# Learned estimates of DFT results (not calculations)

| Formula | Symmetry | Case | Functional | Work function Φ [eV] |
|---|---|---|---|---|
| CrRuNiGa(110) | #216 | - | ML-r²SCAN | 4.7 |
| La3Y5Pd4 | P4/mmm | (104) surface | ML-r²SCAN | 3.1 |
| Sc3AuN(100) | #74 | - | ML-r²SCAN | 2.6 |
| V2CuZn3(10-12) | #194 | - | ML-r²SCAN | 4.2 |
| Y3Au11(013) | #71 | - | ML-r²SCAN | 4.3 |
| La2Pd3As5 | Ibam | (010) surface | ML-r²SCAN | 4.2 |
| ScTi9C9(001) | #2 | - | ML-r²SCAN | 3.3 |
| OsGe(211) | #221 | - | ML-r²SCAN | 4.8 |
| Zn6CuPd(11-21) | #189 | - | ML-r²SCAN | 4.5 |
| Ti4Fe13Si3(100) | #108 | - | ML-r²SCAN | 4.2 |
| Ta9Co56Ni(110) | #205 | - | ML-r²SCAN | 4.5 |
| BaCa5Al2(110) | #71 | - | ML-r²SCAN | 2.4 |
| CrMn6Ge | P4/mmm | (101) surface | ML-r²SCAN | 3.9 |
| La2Ca3Sn3 | P63/mcm | (10-10) surface | ML-r²SCAN | 3.0 |
| ScZrN2(01-12) | #166 | - | ML-r2SCAN+rVV10 | 2.4 |
| TiPd5Au4(010) | #65 | - | ML-r²SCAN | 5.1 |